Estimated by a model fitted to DFT

zinc-blende BAs, (Fe_{B}–Ag_{B}) defect complex
functional: surrogate hybrid DFT (HSE06)
binding energy (positive if they attract) (between neutral defects): 1.41 eV

rhombohedral LaAlO3 (space group R-3c), Hf on Al's site next to Y on La's site
functional: ML-hybrid DFT (HSE06)
binding energy (positive if they attract) (Fermi level at the conduction band's bottom): 0.1 eV

C (space group Fd-3m), B on C's site next to interstitial Cl
functional: ML-predicted hybrid DFT (HSE06)
binding energy (positive if they attract) (between neutral defects): 4.89 eV

3C-SiC, (Zn_{Si}–O_{C}) defect complex
functional: ML-estimated hybrid DFT (HSE06)
binding energy (positive if they attract) (Fermi level at the valence band's top): 1.89 eV

monoclinic ZrO2 (space group No. 14), (Cd_{Zr}–Ba_{Zr}) defect complex
functional: ML-predicted hybrid DFT (HSE06)
binding energy (positive if they attract) (Fermi level at the conduction band's bottom): -0.4 eV

HfZrO4 (space group Pc), Ta on Hf's site next to interstitial Cu, an ordered alloy
functional: ML-hybrid DFT (HSE06)
binding energy (positive if they attract) (between neutral defects): 0.67 eV

zinc-blende GaSb (space group F-43m), Mg on Ga's site next to Te on Sb's site
functional: ML-hybrid DFT (HSE06)
binding energy (positive if they attract) (Fermi level at mid-gap): 0.53 eV

hexagonal GaN, (Be_{i}–Mo_{Ga}) defect complex
functional: ML-hybrid DFT (HSE06)
binding energy (positive if they attract) (Fermi level at the valence band's top): -2.41 eV